Estimates, from a fitted model

ML-estimated work function [electron volts]
Ti₁.₀₁₅S₁.₉₆O₀.₀₄ | 5.8
LaSi₆ (space group Pm-3m) | 4.2
Rb₂SeI₆ | 5.1
Tb₂SiTe₄ | 4.5
Nb0.37Ti0.63Se2 | 5.5
SnS₈Pb₃ | 5.0
Ga1.89Zn0.11O3 (space group R-3c) | 5.0
Sr₀.₇₁La₀.₂₉B₆ | 2.5
Pr₀.₇₃Sr₀.₂₇B₆ | 2.5
BiCr3(GaO3)4 | 5.0
La₀.₃Sr₀.₇B₆ | 2.5
Tb3.8Ca1.2Si4 | 3.0
Lu₄O₃N₂ | 3.3
CeSiSe4 | 4.7
Ti5NiSb2 | 4.1
CuSb(AsSe3)2 | 5.3